Task: estimate the ML-r²SCAN+rVV10 result for hexagonal Ta₂GaC(0001) on a cubic Na₂Se(111) substrate.
Answer: shortest interfacial contact distance 2.75 Å

Task: estimate the ML-r²SCAN result for enstatite (magnesium metasilicate).
Answer: maximum polar LO phonon wavenumber 1166 cm-1

Task: estimate the ML-r²SCAN result for U3Ti20NbN20 [P-3m1].
Answer: mean imaginary part of the interband dielectric function from 800 to 2500 nm 49.4

Task: estimate the ML-r²SCAN result for La₂Y₃Ge₂Pt₈ [C2/m].
Answer: lowest bulk plasmon energy 12.8 eV

Task: estimate the ML-r²SCAN with HSE06 band edges result for Cu substituting for Cd in BaCdF₄ [Cmc2₁] (remark: further charges may be stable).
Answer: charge-state transition level (0/1−) under the CBM 2.03 eV

Task: estimate the ML-r²SCAN+rVV10 result for CuCdCr₄Te₈ [F4̄3m].
Answer: K 60 GPa

Q: What does ML-r²SCAN give for Sr₃LaZn₂Co₄Ge₆ [R3̄m]?
A: The Debye temp. is 314 K.

Q: What does ML-r²SCAN give for double perovskite Ca₂ZnWO₆ (for T = 300 K)?
A: The median relaxation time of heat-carrying phonons is 5.9 ps.